| Formula | Symmetry | System | Functional | Remark | Result |
|---|---|---|---|---|---|
| HfSiO₄ with a crystalline NbRe metal gate | - | - | ML-r2SCAN | a learned potential made the glass | unrelaxed W_sep 2.24 J m-2 |
| InP/Al₀.₆₂₅Ga₀.₃₇₅As₀.₄₃₇₅P₀.₅₆₂₅ heterojunction on a (110) GaAs substrate | - | - | ML-HSE06 with spin–orbit coupling | this method failed a lab check | conduction band offset of Al₀.₆₂₅Ga₀.₃₇₅As₀.₄₃₇₅P₀.₅₆₂₅ with respect to InP 0.32 eV |
| tetragonal MnIr (101)/tetragonal HfO₂ (001) | - | - | ML-r²SCAN+rVV10 with HSE06 band edges | this method failed a lab check | Schottky barrier height for electrons 2.10 eV |
| Mn2As | P-62m | (10-11) surface | ML-r2SCAN | - | specific surface energy 0.92 J m-2 |
| orthorhombic CaTiO₃ (001)/tetragonal SnO₂ (100) heterojunction | - | - | ML-r²SCAN+rVV10 with HSE06 band edges | - | valence band offset of CaTiO₃ with respect to SnO₂ -0.20 eV |
| HfTi₃N₂ | C2/m, no. 12 | (201̄) surface plane | ML-r2SCAN | - | electron work function 4.02 eV |
| FeMn₇ | I4₁/amd, no. 141 | (100) surface plane | ML-r2SCAN | - | specific surface energy 1.81 J m-2 |
| Cu₃Zn₂In₂ | R3̄m, no. 166 | - | ML-r2SCAN | - | formation energy per atom -0.01 eV atom⁻¹ |
| Li₂GaRhTi₂O₈ | Cmc2₁, no. 36 | - | ML-r2SCAN | - | predicted bandgap 1.93 eV |
| TlAlGeS₃ | P2₁/m, no. 11 | - | ML-r2SCAN | - | ε∞ (r2SCAN) 8.6 |
| Bi₃₄.₂Li₉.₆O₅₆.₁ glass | - | - | ML-r2SCAN | a learned potential made the glass | zero-frequency dielectric constant 22.4 |
| NiSi/6H-SiC (0001̄) stack | - | - | ML-r²SCAN with HSE06 band edges | this method failed a lab check | Schottky barrier height for electrons 1.48 eV |
| AlSb/InAs₁₋ₓSbₓ (x = 0.125) heterojunction on a (001) InP substrate | - | - | ML-HSE06 with spin–orbit coupling | this method failed a lab check | valence band offset of AlSb with respect to InAs₀.₈₇₅Sb₀.₁₂₅ 0.13 eV |
| TiIn₆W₂ | C2/m, no. 12 | (001) surface plane | ML-r2SCAN | - | electron work function 4.12 eV |
| Sc₂InO | Cmcm, no. 63 | - | ML-r2SCAN | - | plasma frequency 2.99 eV |
| Zn₂PtO₄ | P3̄m1, no. 164 | - | ML-r2SCAN | - | formation energy per atom -1.10 eV atom⁻¹ |